CaPt2Al4 (P21212) was studied in ML-DFT (r2SCAN), where its ρ_0 × λ equals 20.7 ×10⁻¹⁶ Ω m².
Within ML-DFT (r2SCAN), As₃Sr₂Zn₂ (#12) is found to have a predicted band gap volume deformation potential of -0.62 eV.
Ga₂P₄Sr₃ (#58) (absolute temperature 300 K) was studied in ML-r²SCAN+rVV10, where its phonon thermal conductivity parallel to c equals 5.3 W/(m K).
Ti3Se4O17 (P42/mmc) was studied in ML-DD-r²SCANH, where its smallest vertical gap relative to the band gap E_g, both from DD-r2SCANH equals 0.019 eV.
Dy₃LaSe₇ (#14) was studied in ML-r²SCAN shifted to the HSE06 gap, where its Δn at 589 nm equals 0.91.
The Y self-interstitial (Yᵢ) in GaIn₂S₆Y (#15) (under the most favorable growth conditions for the defect) was studied in ML-r²SCAN with HSE06 band edges (remark: further charges may be stable), where its formation energy at the VBM for charge state 0 equals 3.67 eV.
Ga₂AsP(100) (P4̄m2) [zincblende (110)] on top of YNiSb(110) (F4̄3m) was studied in ML-r²SCAN+rVV10 with HSE06 band edges, where its conduction band offset of Ga₂AsP with respect to YNiSb equals 0.85 eV.
S₃SiSr (#15) was studied in ML-r²SCAN+rVV10 and r²SCAN, where its electron Fröhlich coupling constant equals 3.58.
Li5Lu3TlRhBr6Cl12 (Fdd2) was studied in ML-r²SCAN shifted to the HSE06 gap+SOC, where its n_∞ equals 1.87.
GeO₂(110) (P4₂/mnm) on BaO₂(001) (I4/mmm) was studied in ML-r²SCAN+rVV10, where its dipole potential step across the interface equals 0.99 eV.
Within ML-DFT (r2SCAN), C₂₈CuTi₃₂ (#155) is found to have an interband contribution to ε_2 at 1.5 eV of 18.4.
Within ML-DFT (r2SCAN), Nd₃O₇Ru (#1) is found to have an energy offset ΔE to the next same-spin valence band of 0.018 eV.
Within ML-DFT (r2SCAN), P₇Pd₁₂Sr₂ (#147) is found to have a real part of the dielectric function at 633 nm of -4.3.
Ti2Zn8Cu (Aem2) was studied in ML-DFT (r2SCAN), where its resistivity–mean free path product along the worst axis equals 26.5 ×10⁻¹⁶ Ω m².
Within ML-r²SCAN+rVV10, BaS₁₅Sc₁₂Se₆ (#2) is found to have a B/G ratio of 1.84.
Within ML-DFT (r2SCAN), COTi₃ (#63) is found to have a smallest principal plasma frequency of 2.33 eV.
Within ML-DFT (r2SCAN), CoMgNiSc (#216) is found to have a real part of the dielectric function at 633 nm of -6.8.
Se-site Sb (SbSe) in AgCuSe₃Si (#9) was studied in ML-hybrid DFT (HSE06) (remark: further charges may be stable), where its charge-state transition level (0/-) under the CBM equals 0.80 eV.
Within ML-DFT (r2SCAN), Ag₆InMg₃ (#11) is found to have a B/G ratio of 3.15.
Ba₂Pt₅Si₂ (#123) was studied in ML-DFT (r2SCAN), where its minimum unscreened ħω_p over polarizations equals 2.82 eV.
Within ML-DFT (r2SCAN), Hf₂N₃Sc (#186) is found to have a real part of the dielectric function at 633 nm of -8.9.
Within ML-r²SCAN+U, Al₂O₃Pd₂S₉Sb₂ (#99) (absolute temperature 300 K) is found to have a frequency ω at which the normalized cumulative κ_L reaches 50% of 50.2 1/cm.
Within ML-DFT (r2SCAN), GeO₅Tl₂ (#2) (absolute temperature 300 K) is found to have a median speed of heat-carrying phonons of 1.85 km s⁻¹.
Within ML-DFT (r2SCAN), Li4SbNb3O12 (R3) is found to have a largest longitudinal open-circuit electric field per unit uniaxial stress of 48 mV m/N.
BaCu₆Si₂ (#47) was studied in ML-DFT (r2SCAN), where its density of states at the Fermi level with spin-orbit coupling equals 0.336 per eV per atom.
Within ML-r²SCAN shifted to the HSE06 gap, Ba₂H₁₂K₃LiZr (#82) is found to have a refractive index at 589 nm (E ⊥ c) of 1.94.
Mn₃V₂W₄ (#164) was studied in ML-DFT (r2SCAN), where its largest principal plasma frequency equals 3.11 eV.
BaIn₂IrV (#166) was studied in ML-DFT (r2SCAN), where its interband contribution to ε_2 at 0.75 eV equals 29.0.
Within ML-r²SCAN+rVV10, Pm-3m KNiF3(100) on I4/mmm Sr4P2O(001) is found to have a dipole potential step across the interface of 0.85 eV.
Within ML-DFT (r2SCAN), MnNi2CoN (P4/mmm) is found to have a ρ_calc of 7.72 g/cm3.
ordered Cs₀.₅Li₀.₅ClF₄ (#12) was studied in ML-hybrid DFT (HSE06), where its predicted energy gap including spin-orbit interaction equals 5.15 eV.
C₈H₄Cl₂O₂ (#15) was studied in ML-r²SCAN+rVV10 shifted to the HSE06 gap, where its predicted offset of the absorption onset above the band gap equals 0.086 eV.